Learned estimates of DFT results:

Crystal  Symmetry  System  Method  Remark  Result
Sc4CoNi2Pt intermetallic  R-3m, no. 166  -  ML-r2SCAN  -  bulk modulus 118 GPa
Ba5Ag4Fe intermetallic  P4/mmm, no. 123  -  ML-r2SCAN  -  energy of formation -0.06 eV/atom
Sc2CdS4  I-4m2  (001) surface  ML-r2SCAN+rVV10  -  ionization energy 6.15 eV
Mg7ZrGePbO13  P-1  Li on Mg's site  ML-r2SCAN with HSE06 band edges  further charges may be stable  transition level above valence band (0/-1) 1.36 eV
ordered SrYAgSe0.75S2.25  C2/m, no. 12  -  ML-r2SCAN  without LO-TO splitting  top optical phonon 304 cm-1
LaTi2AlZn2Ag  C2/m, no. 12  -  ML-r2SCAN  -  energy of formation -0.25 eV/atom
interface between AuCu and H-terminated diamond(100)  -  -  ML-r2SCAN with HSE06 band edges  this method failed a lab check  electron barrier 4.91 eV
AgCuZnSiO4  I-4, no. 82  Mg_{Si}  ML-HSE06  further charges may be stable  transition level above valence band (0/-1) 0.51 eV